Estimated by a model fitted to DFT

zinc-blende GaAs in F-43m, Cl occupying one As site with Ga on the As sublattice as its nearest neighbour
functional: ML-predicted HSE06
binding energy (positive if they attract) (between neutral defects): 2.09 eV

zircon (ZrSiO4), complex of As replacing an O atom and interstitial F
functional: ML-HSE06
binding energy (positive if they attract) (As_O(+4) + F_i(0) → As_O–F_i(+4)): 3.59 eV

quartz-type GeO2, nearest-neighbor pair of a sodium atom at an interstitial site and substitutional sulfur on the oxygen sublattice
functional: surrogate HSE06
energy lowering upon pairing, S_O(0) + Na_i(0) → S_O–Na_i(0): 0.3 eV

monoclinic ZrO2, extra Co atom between lattice sites with Cl occupying one O site as its nearest neighbour
functional: ML-predicted HSE06
complex binding energy for total charge +1: 0.21 eV

tetragonal SrTiO3 in I4/mcm, substitutional Sn on the Sr sublattice beside Fe replacing a Ti atom
functional: ML-HSE06
binding energy (positive if they attract) (Fe_Ti(+1) + Sn_Sr(+2) → Fe_Ti–Sn_Sr(+3)): 0 eV

silicon, one N atom in place of a host Si atom directly beside the Ag_Si substitutional defect
functional: ML-HSE06
stabilization energy of the pair in Ag_Si(0) + N_Si(+1) → Ag_Si–N_Si(+1): 1.61 eV

hexagonal La2O3 in P-3m1, Al replacing a La atom paired with a Be atom at an interstitial site
functional: ML-predicted HSE06
binding energy of the 0 complex: 0.58 eV

α-GaN, Li_Ga-V_Ga pair
functional: ML-HSE06
fixed-charge binding energy for Li_Ga(-2) + v_Ga(0) → Li_Ga–v_Ga(-2): 0.45 eV

bixbyite In2O3, As_In-Zr_In complex
functional: ML-HSE06
reaction energy gain for As_In(0) + Zr_In(+1) → As_In–Zr_In(+1): 0.26 eV

SiGe, ordered as zinc blende (the real alloy is random), Na interstitial next to In occupying one Ge site
functional: ML-estimated HSE06
complex binding energy with E_F at mid-gap: 0.51 eV

monoclinic HfO2 in P21/c, nitrogen atom occupying an oxygen site next to a potassium atom at an interstitial site
functional: estimated HSE06
binding energy (attraction positive) for N_O(+1) + K_i(+1) → N_O–K_i(+2): 0.07 eV

InGaZnO4 in P2/m, vacant O site immediately neighbouring the Na interstitial, an ordered alloy
functional: surrogate HSE06
complex binding energy for total charge +1: 0.3 eV

diamond-cubic Ge, vacancy on the Ge sublattice immediately neighbouring Mg on the Ge sublattice
functional: surrogate HSE06
neutral binding energy: 1.73 eV

C in Fd-3m, Ga_C-F_i complex
functional: estimated HSE06
binding energy with pair and constituents neutral: 2.63 eV

α-quartz SiO2, Cu on Si's site next to Mg on Si's site
functional: surrogate HSE06
binding energy when E_F lies at mid-gap: -0.24 eV

tetragonal rutile SnO2, complex of substitutional Ga on the Sn sublattice and La in place of one Sn atom
functional: ML-HSE06
pair binding energy for a Fermi level at mid-gap: 0 eV